Machine-learning estimates, not calculations

- cubic C (No. 227), germanium-fluorine pair (Ge_C–F_C): surrogate HSE (remark: shallow levels aren't counted) (+/0) charge transition level above the VBM 2.19 eV